ML-r2SCAN+rVV10 with HSE06 band edges gives InP(100) (F$\bar{4}$3m) grown on Ba$_{3}$GeO(010) (Pnma) a valence band offset E$_{v}$(InP) − E$_{v}$(Ba$_{3}$GeO) of -0.84 eV. ML-HSE06 gives O$_{6}$PbPdPt$_{2}$ [Cmmm] a predicted E$_{gap}$ of 0.71 eV. ML-r2SCAN+rVV10 gives As$_{7}$In$_{8}$P [F$\bar{4}$3m] an average linear thermal expansion coefficient at 300 K of 4.9 ppm/°C. ML-r2SCAN+rVV10 predicts that TeO$_{3}$(01$\bar{1}$2) (R$\bar{3}$c) on top of BaSe(100) (Fm$\bar{3}$m) (remark: this method failed a lab check) has an ideal work of separation of 1.53 J m-2. ML-r²SCAN gives C$_{30}$H$_{34}$O$_{8}$ [C2] a conduction-band effective mass of 8.8 m0. an ML model of a learned potential gives non-crystalline Ga$_{16}$Ge$_{22}$Si$_{5}$S$_{57}$ (at.%) a density (d) of 3.13 g/cm³. ML-r2SCAN+rVV10 with HSE06 band edges predicts that NdMg$_{2}$(100) (Fd$\bar{3}$m) on top of BN(0001) (P6$_{3}$/mmc) (remark: this method failed a lab check; 4f levels left out) has an electron barrier height of 1.34 eV. ML-r2SCAN+rVV10 and PBEsol+U predicts that Cs$_{2}$Ni$_{3}$S$_{4}$ [P6$_{3}$/mmc] has an ion-clamped dielectric constant of 6.71. ML-r²SCAN predicts that La2Ir2Sn [Immm] has a predicted E$_{gap}$ of 0.00 eV. ML-PBEsol predicts that Y12Sc7Ir3C7N3 [P63/mmc] has a resistivity ρ at 300 K of 136 μΩ·cm. ML-r2SCAN+U predicts that the (2$\bar{1}$$\bar{1}$3) facet of MgO$_{6}$TeTi [P312] has an E$_{surf}$ of 1.07 J m-2. ML-r2SCAN+rVV10 predicts that Ba$_{2}$Bi$_{2}$Sr [P$\bar{3}$m1] (300 K) has an isotopically pure lattice thermal conductivity of 0.90 W/m-K. ML-r²SCAN gives Au$_{6}$Ga$_{12}$Li$_{2}$Mn$_{9}$Sc$_{3}$ [P4/mmm] a bulk modulus B$_{0}$ of 90 GPa. ML-r2SCAN+rVV10 with HSE06 band edges predicts that Ti$_{2}$AlN(0001) (P6$_{3}$/mmc) on top of SrBi$_{2}$O$_{4}$(100) (C2/m) (remark: this method failed a lab check) has an electron barrier height of 0.50 eV. ML-r²SCAN predicts that the (010) facet of BrFSn [Cm] (from the bulk band edges) has an E$_{vac}$ − E$_{VBM}$ of 6.31 eV. ML-r2SCAN with HSE06 band edges predicts that Bi vacancy in LaBiAl2O6 [Imm2] (in the growth that favours it most) (remark: further charges may be stable) has a formation energy ΔE$_{f}$ with the Fermi level at the center of the bandgap of 1.01 eV.